Properties predicted by machine learning for known or invented materials

[ML-r2SCAN+rVV10, without spin-orbit coupling, averaged at 300 K, over all directions] MgPrRbTe3 (Cmcm): ⟨m_h*⟩ = 0.69 m₀
[ML-r2SCAN+rVV10] CsAsTe2 (P21/c): hole mass = 1.41 m₀
[ML-r2SCAN+rVV10] Ge14H14F6Mn2O6S2 (P-1): hole mass = 4.1 m₀
[ML-DFT-r2SCAN] TiZn3Rb2F12 (R-3m): hole mass = 2.90 m₀
[ML-r2SCAN+rVV10] Ge6H8AgIN2 (P-1): hole mass = 1.40 m₀
[ML-r2SCAN, averaged at 300 K, over all directions] Ag3Mn7Sr3O13 (P21): ⟨m_h*⟩ = 6.6 m₀
[ML-r2SCAN+rVV10] ZrY2Te5 (Cmcm): hole mass = 0.40 m₀
[ML-DFT-r2SCAN] AcHPo (P-6m2): hole mass = 0.63 m₀
[ML-r2SCAN+rVV10] Ge3Bi2Se6 (R-3m): hole mass = 0.323 m₀
[ML-DFT-r2SCAN] Rb3YAl2O6 (P-3m1): hole mass = 2.33 m₀
[ML-r2SCAN+rVV10] Pm2H2Se3O11 (Fddd): hole mass = 6.4 m₀
[ML-r2SCAN+U] PtFeIr2O6 (P1): hole mass = 3.19 m₀